## Ba₀.₅Sr₀.₅HfO₃/LaAl₀.₅Y₀.₅O₃ interface on a (001) Ba₀.₅Pb₀.₅TiO₃ substrate
an ML model of a dielectric-dependent hybrid + spin-orbit coupling results
remark: this method failed a lab check
hole barrier from the first layer into the second: -0.39 eV

## a-ScO₁.₂₉N₀.₁₄/3C-SiC insulator-semiconductor interface
ML-r2SCAN with hybrid band edges results
remark: a learned potential made the glass; this method failed a lab check
electron barrier: 2.24 eV

## tetragonal Ge₃Si(110) slab in P4̄m2
ML-r2SCAN+rVV10 results
ionization energy: 4.93 eV

## thallium(0001)/zirconium silicate (101) stack
ML-r2SCAN+rVV10 with HSE06 band edges results
electron barrier: 2.65 eV

## glassy SiTiOxNy (Si:Ti = 95:5, O:N = 95:5)
ML-HSE06 results
remark: a learned potential made the glass
estimated gap with tail states: 4.40 eV

## amorphous Ge₂₆Si₁₃Te₂₈Se₃₃ (at.%)
ML-HSE06 results
remark: a learned potential made the glass
estimated gap without tail states: 1.76 eV

## tetragonal Sb₂S₃O₃ in P4/ncc
ML-r2SCAN+rVV10 results
bulk modulus: 41.8 GPa

## trigonal Cu₂InFeO₄ in P3̄m1
ML-r2SCAN+U results
mean electron effective mass: 2.8 m_e

## amorphous Si₈As₃₂Te₆₀ (at.%)
ML-r2SCAN+rVV10 results
remark: a learned potential made the glass
formation energy: 0.09 eV/atom

## Tl4Fe7(PO4)6 in Cm
ML-r2SCAN+U results
shear modulus: 26.6 GPa

## orthorhombic BaBe₂Si₂O₇ in Pmn2₁, Ni_Be
ML-r2SCAN with HSE06 band edges results
remark: further charges may be stable
transition level above valence band (+1/0): 1.99 eV

## Cu₂SiS₃(010)/silica(100) [P4₁2₁2] heterojunction
ML-r2SCAN+rVV10 with HSE06 band edges results
valence offset (film less substrate): 3.61 eV

## tantalum(110) contact to single-layer bismuth oxybromide
ML-r2SCAN+rVV10 with HSE06 band edges results
remark: this method failed a lab check
electron barrier: -0.63 eV

## hexagonal C (carbon) in P6₃/mmc, dilute-limit Ti incorporation
ML-r2SCAN+rVV10 results
heat of solution from its element: 4.46 eV

## monoclinic CdP₈Te in P2₁/m
ML-r2SCAN+rVV10 results
formation energy: -0.05 eV/atom

## monoclinic TbBr₂F in C2/c, at 300 K
ML-r2SCAN results
isotopically pure lattice thermal conductivity: 1.64 W/(m K)

## monolayer MoSe2 on Pt(111)
ML-r2SCAN+rVV10 results
unrelaxed work of separation: 1.09 J/m²

## bismuth(0001)/baddeleyite-structured zirconia(1̄11) stack
ML-r2SCAN+rVV10 with HSE06 band edges results
electron barrier: 1.51 eV

## triclinic Ag₂ZnSnTeS₃ in P1, vanadium-on-Sn substitution
ML-r2SCAN with HSE06 band edges results
remark: further charges may be stable
transition level above valence band (+1/0): 0.33 eV

## GaBi in C2/m
ML-r2SCAN results
formation energy: 0.10 eV/atom

## tetragonal La₂Ni₃CuSn₄ in P4̄m2
ML-r2SCAN results
formation energy: -0.56 eV/atom

## orthorhombic Ba₄InTaO₈ in Cmmm
ML-r2SCAN results
bulk modulus: 111 GPa

## amorphous (In₂O₃)₀.₆₂₆(SnO₂)₀.₂₁₁(SiO₂)₀.₁₆₃
ML-r2SCAN results
remark: a learned potential made the glass
static dielectric constant: 14.9

## trigonal CoZn₆As₂ in P3̄1m
ML-r2SCAN results
plasma frequency: 3.11 eV